Please note that all values here are machine-learned estimates of the indicated method's results, not actual calculations or measurements. Some random noise has been added.

The short answer is that the surrogate HSE06 complex binding energy (sum of the two neutral formation energies minus that of the neutral pair) for a complex of interstitial Pd and Y on a host lattice site at nearest-neighbour separation in Ge is about 2.0 eV.
We report the surrogate HSE06 neutral binding energy (referenced to the two isolated neutral defects, positive if pairing is favoured) for Al at a site normally held by B with Sb occupying one N site as its nearest neighbour in cubic BN as -0.67 eV.
In the case of the Re-on-Si substitution next to Mg on a host lattice site in silicon, the pair binding energy (neutral charge states, negative if unbound) from surrogate HSE06 is 1.6 eV.
Based on surrogate HSE06, the binding energy for Ga on the Ge sublattice next to one Na atom in an interstitial position in germanium (remark: all defects neutral) is estimated at 1.3 eV.
Question: For As substituting for Ge paired with the S interstitial at nearest-neighbour distance in SiGe, ordered as zinc blende (the real alloy is random), what is the pair stabilization energy (energy saved by combining two neutral defects into a neutral complex) in surrogate HSE06? Answer: 0.6 eV.
Estimated relaxed adhesion energy (work per area to split the interface, minimized over which surface keeps the impurity) for Mo(110) on tetragonal zirconia-type ZrO2(001) with 2.2 atoms/nm² of S trapped beneath the film (remark: not checked against measurements) (surrogate r2SCAN): 1.3 J/m2.
The predicted dopant segregation energy for one S atom in place of a host Si atom at the buried interface of Ni2Si-covered SiGe(001) (remark: an idealized interface), using surrogate r2SCAN, is -2.07 eV.
The binding energy (neutral pair relative to its separate neutral parts, positive if bound) for the nearest-neighbour configuration of a single Ti interstitial and the Se_Si substitutional defect in silicon, according to surrogate HSE06, is about 0.5 eV.
The total vacancy-dopant binding energy that surrogate HSE06 assigns to a single Ga3BeV defect in Ge (remark: all defects neutral) is 2.2 eV.
The table lists the surrogate HSE06 neutral-interstitial binding energy for the complex formed when the Ta_i defect joins the dopant-decorated vacancy Ga3V in germanium as 2.6 eV.
The surrogate HSE06 data give the pair binding energy (energy of the isolated neutral defects minus that of the neutral pair) for SiGe, ordered as zinc blende (the real alloy is random) with Sb on the Si sublattice sitting right next to the B_i defect as 0.18 eV.
At the surrogate r2SCAN level, the work of separation (relaxed, with the impurity staying on whichever surface gives the lower energy) for O-ended delafossite-type PdCoO2(0001) covered first with 1.3e15 atoms/cm² of S and then with Pt(001) (remark: not checked against measurements) is 0.0 J/m2.
For the binding energy (neutral pair relative to its separate neutral parts, positive if bound) of interstitial N with the C_O substitutional defect as its nearest neighbour in bixbyite Sc2O3, surrogate HSE06 yields 5.11 eV.
For reference, the surrogate HSE06 defect binding energy (pair and separate parts all uncharged, positive means bound) for O at a site normally held by Si in the first coordination shell of Ag substituting for Ge in SiGe, ordered as zinc blende (the real alloy is random) is 2.49 eV.
